# Neural-network predictions (not calculations)

[ML-r2SCAN shifted to the HSE06 gap] Ag2Al2GeO6 (C2/m): direct absorption onset at α = 1 μm⁻¹ = 4.45 eV